# Properties predicted by machine learning for real and hypothetical materials (not first-principles results)

formula & symmetry & case & method & remark & donor level (0/+) above E$_v$ [eV] \\
\hline
Rb2CdO2 & Pbcn & N on O's site & ML-HSE06 & further charges may be stable & 0.78 \\
W$_5$Cu$_2$Zn$_3$S$_{20}$ & P-1, #2 & W interstitial & ML-r2SCAN with HSE06 band edges & further charges may be stable & 0.92 \\
ThNI & P4/nmm, #129 & Sc-on-Th substitution & ML-DD-RSH-CAM & further charges may be stable & 0.58 \\
Ca$_4$Se$_3$O & Fm-3m, #225 & Cl-on-Se substitution & ML-DD-RSH-CAM & further charges may be stable & 3.73 \\